| formula | space group | theory | interband ε2 (5 eV) |
|---|---|---|---|
| Ce4P2Ba | R-3m | ML-r²SCAN+rVV10 | 6.61 |